Task: estimate the ML model of a dielectric-dependent hybrid with spin–orbit coupling result for the KTa0.75Nb0.25O3–K0.5Ag0.5NbO3 heterointerface (substrate: NaTa0.5Nb0.5O3(001)) (remark: this method failed a lab check).
Answer: E_v(KTa0.75Nb0.25O3) - E_v(K0.5Ag0.5NbO3) -0.7 eV

Q: What does ML-r2SCAN give for HfCrSrO6 (P2_1)?
A: The estimated energy band gap is 1.8 eV.

Q: What does ML-r2SCAN give for the (20-1) face of Ga35Ti26 (C2/m)?
A: The work function is 4.3 eV.

Task: estimate the ML-r2SCAN+rVV10 result for BiCrVTi5 (R3m).
Answer: rigidity modulus 48 GPa

Task: estimate the ML-r2SCAN+U result for FeNi2SbO6 (R3) (remark: without LO-TO splitting).
Answer: highest-frequency Γ mode without LO–TO splitting 692 1/cm

Task: estimate the ML-HSE06 with spin–orbit coupling result for the Zn0.375Cd0.625Se–In0.4375Al0.5625As0.875P0.125 heterointerface (substrate: InP(110)) (remark: this method failed a lab check).
Answer: E_v(Zn0.375Cd0.625Se) - E_v(In0.4375Al0.5625As0.875P0.125) -0.6 eV

Q: What does ML-r2SCAN+rVV10 give for Sc–Sb–Se glass (18 at.% Sc, 4 at.% Sb and 78 at.% Se) (remark: a learned potential made the glass)?
A: The Young's modulus is 22 GPa.

Task: estimate the ML-r2SCAN result for Cr3H (Pm-3n).
Answer: intraband plasma frequency 2.8 eV

Task: estimate the ML-PBEsol result for Ta4C2AsP (P-6m2).
Answer: intrinsic resistivity at 300 K 19 uOhm cm

Q: What does ML-r2SCAN give for a stack with a mixed oxide of terbium (75%) and scandium (25%) between amorphous SiO2 and amorphous HfO2 (remark: a learned potential made the glass; this method failed a lab check; the HfO2 is largely crystalline)?
A: The change in threshold voltage is -0.36 V.

Task: estimate the ML-r2SCAN+rVV10 result for Ti-Sn-Al-O-N glass (cation ratio Ti:Sn:Al = 53:34:13, N/(N+O) = 0.4) (remark: a learned potential made the glass).
Answer: mass density (ρ) 5.0 g/cm^3

Task: estimate the ML-r2SCAN result for a dilute solid solution of ruthenium in Sb (antimony) (Fd-3m).
Answer: solution enthalpy referenced to the pure solute element 1.2 eV

Task: estimate the ML-r2SCAN result for Ba2AgGa3In4 (P-4m2).
Answer: estimated energy band gap 0.0 eV

Q: What does ML-QSGW give for CuZn2AlO4 (I-42m)?
A: The estimated energy band gap is 2.9 eV.

Task: estimate the ML-r2SCAN+rVV10 result for La4Y2P21Pd12Rh24 (R-3m).
Answer: incompressibility 189 GPa

Task: estimate the ML model of a dielectric-dependent hybrid with spin–orbit coupling result for the PbTiO3–YGaO3 heterointerface (substrate: KTaO3(001)) (remark: this method failed a lab check).
Answer: E_v(PbTiO3) - E_v(YGaO3) 1.3 eV